Estimates, from a fitted model

For each compound: ML-estimated bulk modulus [GPa]; ML-estimated formation enthalpy [eV/atom]; ML-estimated Debye characteristic temperature [kelvins]
SbTe | 38.0, -0.12, 172
ClOZr | 40.7, -2.83, 287
Bi2C3O6 (R-3c) | 41.7, -1.12, 239
CeN2 | 175, -1.33, 445
AuSi | 113, -0.05, 233
AlFeGeNb | 164, -0.39, 421
Nb0.07Mo0.93 | 260, -0.02, 446
CPt3 | 238, 0.12, 226
Co2O5Sn | 184, -1.48, 488
CsGeO5P | 58, -2.38, 379
ZrO1.2S0.8 | 156, -3.06, 463
ClO4PSc2 | 76, -3.12, 431
ScB4 | 197, -0.61, 1025
NaP3 (C2/m) | 18.5, -0.25, 276
Ca2GaHfO6 | 168, -3.26, 529
Hf6OsS2 | 160, -0.95, 278
Nb0.776Hf0.194Ge2 (I4/mcm) | 145, -0.41, 433
RbEuFe4Sb4 | 41.5, -0.34, 208
Br6Rb2Se (Fm-3m) | 16.1, -1.03, 138
Ti5Ga1.98Ge1.02 | 123, -0.55, 435
AsCa4OP | 63, -1.87, 398
Mg0.67Fe0.33O | 158, -2.56, 701
BiGeSe3 | 39.1, -0.34, 185
CeHf2Si2 | 110, -0.78, 296
BaGe9P2VZn | 70, -0.28, 311
Ge0.85Al0.15O1.972Na0.016 | 80, -2.13, 436
PTm3 | 66, -0.89, 228
Ag2Re | 154, 0.34, 279
ordered NaAl0.5Ga0.5Te2 | 23.5, -0.77, 172
HfNiTaZr (Im-3m) | 134, -0.28, 216
NbSe5 | 21.2, -0.49, 170
HoMo6S10Zr2 | 108, -1.18, 355